Predictions of a model fitted to DFT for real and hypothetical materials:

Formula; Method; Remark; Static dielectric constant
a-As30Te27Ge26Se17; ML-r2SCAN meta-GGA; a learned potential made the glass; 17.2
a-Si0.74Ca0.26O0.89N0.57; ML-r2SCAN meta-GGA; a learned potential made the glass; 8.5
a-Te59Ga21Ti20; ML-r2SCAN meta-GGA; a learned potential made the glass; 19.3
amorphous Al60Hf20B20 oxide; ML-r2SCAN meta-GGA; a learned potential made the glass; 9.6
amorphous Zr51Au49 oxide; ML-r2SCAN meta-GGA; a learned potential made the glass; 20.3
a-MgO–ZnO–TiO2 (70 mol% MgO, 21 mol% ZnO, 9 mol% TiO2); ML-r2SCAN meta-GGA; a learned potential made the glass; 12.0
a-In73Ge16Sb8Te3; ML-r2SCAN meta-GGA; a learned potential made the glass; 28.2
a-Se69Ge22Te9; ML-r2SCAN meta-GGA; a learned potential made the glass; 9.1